Estimated by a model fitted to DFT

Q: What does estimated DFT-HSE06 give for the (Y_Hf + Na_Hf) complex in ferroelectric orthorhombic hafnium oxide?
A: The binding energy (isolated defects minus complex) for Fermi level at the host's own trapped hole's level is 0.51 eV.